1. Tl2Ba2Pb2Mg3Si4S16 in I-42d, #122, temperature: 300: ML-DFT (r2SCAN) mean lattice thermal conductivity with one isotope of each element at 300 K by the Boltzmann equation in r2SCAN 0.4 W/(m K)
2. Al8Ge3Sb6As5Au3 in C2/c, #15: ML-r2SCAN+rVV10 mean lattice thermal conductivity with one isotope of each element at 300 K by the Boltzmann equation in r2SCAN 1.4 W/(m K)